1. AlCo20Cr2Sr [Fd-3m], paired Co-on-Cr and Cr-on-Co antisites, charge: 0: ML-r²SCAN ΔE for site exchange of a nearby atom pair -0.09 eV